{"compound": "β-Al0.5In0.25Ga1.25O3/β-(Al0.75Ga0.25)2O3 heterojunction (substrate: β-In0.25Ga1.75O3(010))", "method": "an ML model of a dielectric-dependent hybrid+SOC", "remark": "this method failed a lab check", "Ev(β-Al0.5In0.25Ga1.25O3) - Ev(β-Al1.5Ga0.5O3) [eV]": 0.23}
{"compound": "PbHf0.75Ti0.25O3/KNbO3 on LaAl0.75Lu0.25O3(001)", "method": "an ML model of a dielectric-dependent hybrid+SOC", "remark": "this method failed a lab check", "Ev(PbHf0.75Ti0.25O3) - Ev(KNbO3) [eV]": 1.12}